Calculated results with some random noise added

compound & space group & case & theory & remark & result \\
\hline
diamond cubic Si & Fd-3m, cubic & $\mathrm{B_{Si}}$-$\mathrm{N_{Si}}$ associate & approximate hybrid DFT (HSE06) & - & E$_{b}$ ($\mathrm{B_{Si}}^{-}$ + $\mathrm{N_{Si}}^{+}$ ⇌ ($\mathrm{B_{Si}}$–$\mathrm{N_{Si}}$)$^{0}$, > 0 is attractive) 0.81 eV \\
wurtzite GaN & P6$_{3}$mc, hexagonal & $\mathrm{Be_{Ga}}$-$\mathrm{Li_{Ga}}$ associate & approximate hybrid DFT (HSE06) & the host may rearrange around Be_Ga–Li_Ga(+1); the host may rearrange around Be_Ga–Li_Ga(0) & (+/0) donor level above the valence band 0.83 eV \\
zinc-blende GaAs & - & $\mathrm{V_{As}}$-mediated $\mathrm{N_{As}}$ diffusion, charge state +1 & approximate DFT (r2SCAN) & - & three-dimensional migration energy 3.05 eV \\
HfZrO$_{4}$ & Pc, monoclinic & $\mathrm{La_{Hf}}$-$\mathrm{V_{O}}$ associate, ordered alloy & approximate hybrid DFT (HSE06) & - & E$_{b}$ (neutral defects, > 0 is attractive) 3.88 eV \\
InGaZnO$_{4}$ & P2/m, monoclinic & $\mathrm{Sn_{Ga}}$-$\mathrm{V_{In}}$ associate, ordered alloy & approximate hybrid DFT (HSE06) & Sn_Ga–v_In(-2) can rearrange into a lower defect; Sn_Ga–v_In can rearrange into a lower defect & E$_{b}$ (E$_{F}$ at the CBM, > 0 is attractive) 0.99 eV \\
alpha-quartz SiO2 & P3221 & Al on Si's site next to interstitial Li & approximate hybrid DFT (HSE06) & some electrons of Al_Si–Li_i(-2) may be the host's own; the host may rearrange around Li_i(-1) & E$_{b}$ ($\mathrm{Al_{Si}}^{-}$ + $\mathrm{Li_{i}}^{-}$ ⇌ ($\mathrm{Al_{Si}}$–$\mathrm{Li_{i}}$)$^{2-}$, > 0 is attractive) -0.24 eV \\
2H-WSe2 & P63/mmc & W vacancy & approximate hybrid DFT (HSE06) & - & (2−/3−) triple acceptor level above the valence band 1.48 eV \\
zinc-blende SiGe & F-43m, cubic & $\mathrm{V_{Si}}$-$\mathrm{H_{i}}$ associate, ordered alloy & approximate hybrid DFT (HSE06) & - & E$_{b}$ ($\mathrm{V_{Si}}^{-}$ + $\mathrm{H_{i}}^{+}$ ⇌ ($\mathrm{V_{Si}}$–$\mathrm{H_{i}}$)$^{0}$, > 0 is attractive) 1.88 eV \\
rutile SnO$_{2}$ & - & $\mathrm{F_{O}}$-$\mathrm{F_{O}}$ associate & approximate hybrid DFT (HSE06) & - & E$_{b}$ (E$_{F}$ at the VBM, > 0 is attractive) -0.69 eV \\
wurtzite AlN & P6$_{3}$mc, hexagonal & $\mathrm{Ti_{Al}}$-$\mathrm{Zn_{Al}}$ associate & approximate hybrid DFT (HSE06) & - & (0/−) acceptor level above the valence band 3.45 eV \\
zinc-blende ZnTe & - & H hopping between interstitial positions, charge state +1 & approximate hybrid DFT (HSE06) & - & three-dimensional migration energy 0.39 eV \\
alpha-Al$_{2}$O$_{3}$ & R-3c, rhombohedral & $\mathrm{Zn_{Al}}$-$\mathrm{Cu_{i}}$ associate & approximate hybrid DFT (HSE06) & the host may rearrange around Zn_Al–Cu_i(-2); Zn_Al–Cu_i can rearrange into a lower defect & (0/2−) transition level above the valence band 7.27 eV \\